Machine-learning estimates, not calculations

| compound | theory | remark | work of separation [J/m²] |
|---|---|---|---|
| P-3m1 PtS2(0001) on Pm-3m BaZrO3(100) | ML-predicted r2SCAN+rVV10 | - | 0.52 |
| orthorhombic Nb2B3 (010) on top of zircon-type YVO4 (100) | ML-predicted r2SCAN+rVV10 | this method failed a lab check: work of separation | 1.68 |
| orthorhombic FeAl3Si2 (001) on top of half-Heusler VFeSb (100) | ML-predicted r2SCAN+rVV10 | this method failed a lab check: work of separation | 3.38 |
| orthorhombic Pb3O4 (110) on top of zinc-blende ZnTe (110) | ML-predicted r2SCAN+rVV10 | - | 0.32 |
| P4/mmm CoPt(101) on P63/mmc BaAgSb(10-10) | ML-predicted r2SCAN+rVV10 | this method failed a lab check: work of separation | 1.58 |
| Pm-3m SrHg(111) on P6/mmm ZrB2(10-11) | ML-predicted r2SCAN+rVV10 | - | 1.81 |
| P63/mmc Mg(0001) on P-3m1 SrMg2Bi2(0001) | ML-predicted r2SCAN+rVV10 | this method failed a lab check: work of separation | 0.74 |
| L12 ScRh3 (100) on top of tetragonal TiGa3 (001) | ML-predicted r2SCAN+rVV10 | - | 5.65 |
| orthorhombic CoGe2 (110) on top of cubic BaSnO3 (110) | ML-predicted r2SCAN+rVV10 | this method failed a lab check: work of separation | 1.79 |
| hexagonal MoC (11-20) on top of orthorhombic InOF (100) | ML-predicted r2SCAN+rVV10 | this method failed a lab check: work of separation | 2.59 |
| β′-TaRu (110) on top of tetragonal Ba2ZrO4 (110) | ML-predicted r2SCAN+rVV10 | this method failed a lab check: work of separation | 1.86 |
| Pm-3m LaSn3(110) on I4/mmm In(001) | ML-predicted r2SCAN+rVV10 | - | 1.23 |
| bcc Nb (110) on top of tetragonal Hf3Ge2 (100) | ML-predicted r2SCAN+rVV10 | - | 3.6 |
| Pm-3m LaPd3(100) on Pm-3m SrMg(100) | ML-predicted r2SCAN+rVV10 | - | 3.19 |
| Pm-3m YPt3(110) on F-43m BeS(110) | ML-predicted r2SCAN+rVV10 | this method failed a lab check: work of separation | 1.69 |
| half-Heusler NbFeSb (110) on top of brownmillerite Ba2In2O5 (100) | ML-predicted r2SCAN+rVV10 | - | 2.76 |
| cubic AgBr (110) on top of defect chalcopyrite ZnAl2Te4 (100) | ML-predicted r2SCAN+rVV10 | - | 0.42 |
| hexagonal Sr (0001) on top of cubic ZnS (111)A | ML-predicted r2SCAN+rVV10 | this method failed a lab check: work of separation | 1.33 |
| P4/mmm K2PdCl4(001) on Ia-3 In2O3(100) | ML-predicted r2SCAN+rVV10 | - | 0.93 |
| trigonal HfSe2 (0001) on top of rhombohedral NaInS2 (10-11) | ML-predicted r2SCAN+rVV10 | - | 0.23 |
| Cr (110)/MoC (10−10) interface | ML-predicted r2SCAN+rVV10 | this method has passed no lab check, and failed one on pairs that react | 5.3 |
| Fm-3m NaBr(100) on Fm-3m SrSe(100) | ML-predicted r2SCAN+rVV10 | - | 0.25 |
| cubic CsAu (110) on top of cubic PbS (110) | ML-predicted r2SCAN+rVV10 | - | 0.74 |
| hexagonal Tm (0001) on top of tetragonal Ba2ZrO4 (001) | ML-predicted r2SCAN+rVV10 | this method failed a lab check: work of separation | 1.46 |
| Fm-3m HgPo(100) on P63/mmc Sm(0001) | ML-predicted r2SCAN+rVV10 | - | 2.29 |
| hexagonal Cd (10-10) on top of cubic NiAl (110) | ML-predicted r2SCAN+rVV10 | - | 1.91 |
| orthorhombic TiSi (001) on top of orthorhombic YSi (010) | ML-predicted r2SCAN+rVV10 | - | 1.83 |
| trigonal Ge2Sb2Te5 (0001) on top of zinc-blende ZnTe (111)A | ML-predicted r2SCAN+rVV10 | - | 0.33 |
| orthorhombic BaPd (010) on top of hexagonal BeO (11-20) | ML-predicted r2SCAN+rVV10 | this method failed a lab check: work of separation | 0.6 |
| hexagonal MoC (10-11) on top of rhombohedral RbLaO2 (10-14) | ML-predicted r2SCAN+rVV10 | this method failed a lab check: work of separation | 0.91 |
| hexagonal AlB2 (10-11) on top of orthorhombic SrZnO2 (001) | ML-predicted r2SCAN+rVV10 | this method failed a lab check: work of separation | 1.63 |
| cubic LuPd (110) on top of rhombohedral AlF3 (0001) | ML-predicted r2SCAN+rVV10 | this method failed a lab check: work of separation | 1.61 |